Surrogate-model predictions

surrogate r2SCAN+rVV10 predicts that P-3m1 Ta2C(0001) on R-3 MgPSe3(0001) (remark: this method failed a lab check: work of separation) has a work of separation of 2.8 J/m². surrogate r2SCAN+rVV10 predicts that a film of Cu(100) [Fm-3m] on CdAs<sub>2</sub>O<sub>6</sub>(10-10) [P-31m] (remark: this method failed a lab check: work of separation) has a work of separation of 2.06 J/m². surrogate r2SCAN+rVV10 gives a film of TiSb<sub>2</sub>(101) [I4/mcm] on Ta(100) [Im-3m] a work of separation of 3.27 J/m². surrogate r2SCAN+rVV10 gives a film of TiH<sub>2</sub>(101) [I4/mmm] on CuInO<sub>2</sub>(11-20) [R-3m] (remark: this method failed a lab check: work of separation) a work of separation of 1.81 J/m². surrogate r2SCAN+rVV10 predicts that a film of Au(111) on MgF<sub>2</sub>(101) (rutile type) (remark: this method failed a lab check: a work of adhesion's change between two substrates) has a work of separation of 0.46 J/m². surrogate r2SCAN+rVV10 gives a film of TiAl(001) [P4/mmm] on Pa(101) [I4/mmm] a work of separation of 3.56 J/m². surrogate r2SCAN+rVV10 predicts that a film of K(110) on NiSi(210) (MnP type) (remark: this method has passed no lab check, and failed one on pairs that react) has a work of separation of 1.45 J/m². surrogate r2SCAN+rVV10 gives Cmcm FeAl6(111) on P21/m NbSe3(001) a work of separation of 1.08 J/m². surrogate r2SCAN+rVV10 predicts that a film of Cu<sub>2</sub>GeTe<sub>3</sub>(101) [Imm2] on YGa<sub>2</sub>(11-20) [P6/mmm] has a work of separation of 1.69 J/m². surrogate r2SCAN+rVV10 gives a film of Fe<sub>2</sub>B(001) [I4/mcm] on LaZn(100) [Pm-3m] a work of separation of 3.59 J/m². surrogate r2SCAN+rVV10 gives a film of TaN(11-20) [P-6m2] on Nb<sub>5</sub>N<sub>6</sub>(0001) [P6<sub>3</sub>/mcm] a work of separation of 2.63 J/m². surrogate r2SCAN+rVV10 gives F-43m CdTe(111)B on P-3m1 TiS2(0001) a work of separation of 0.4 J/m². surrogate r2SCAN+rVV10 gives a film of Fe(110) [Im-3m] on TiSi(001) [Pnma] a work of separation of 3.66 J/m². surrogate r2SCAN+rVV10 predicts that P-6m2 NbN(10-10) on R-3 CaPtF6(11-20) (remark: this method failed a lab check: work of separation) has a work of separation of 1.15 J/m². surrogate r2SCAN+rVV10 gives a film of CsAu(110) [Pm-3m] on ZrO<sub>2</sub>(001) [P4<sub>2</sub>/nmc] a work of separation of 0.54 J/m². surrogate r2SCAN+rVV10 predicts that Im-3m Na(100) on P-6m2 TaN(10-11) has a work of separation of 1.2 J/m². surrogate r2SCAN+rVV10 gives Fm-3m TiC(100) on P-62m Pt2Ge(10-11) a work of separation of 2.76 J/m². surrogate r2SCAN+rVV10 gives Pm-3m CoAl(110) on Pa-3 MgTe2(110) (remark: this method failed a lab check: work of separation) a work of separation of 1.67 J/m². surrogate r2SCAN+rVV10 gives Cmcm LaRh(010) on Pm-3m Ba3SnO(111) a work of separation of 1.07 J/m². surrogate r2SCAN+rVV10 predicts that a film of CdTe(111)A [F-43m] on InSb(111)A [F-43m] has a work of separation of 0.67 J/m². surrogate r2SCAN+rVV10 predicts that a film of YMg(110) [Pm-3m] on Ti<sub>2</sub>O(01-11) [P-3m1] has a work of separation of 2.26 J/m². surrogate r2SCAN+rVV10 gives Pm-3m TmTl(111) on Fm-3m CoSi2(110) a work of separation of 2.7 J/m². surrogate r2SCAN+rVV10 predicts that a film of BaAg<sub>2</sub>(011) [Imma] on Ta<sub>2</sub>AlC(0001) [P6<sub>3</sub>/mmc] has a work of separation of 2.1 J/m². surrogate r2SCAN+rVV10 predicts that a film of WN(0001) [P-6m2] on B(11-20) [R-3m] (remark: this method failed a lab check: work of separation) has a work of separation of 4.35 J/m².